# Predictions of a model fitted to DFT for known or invented materials (not simulated directly)

According to ML-r²SCAN, Fe3CoSbAs3 (space group Cm, no. 8) has a luminous transmittance T_lum for a 10 nm thin film of 22.6 %.

According to ML-r²SCAN, Y2AuAg3 (space group Fmmm, no. 69) has a luminous transmittance T_lum for a 10 nm thin film of 43.6 %.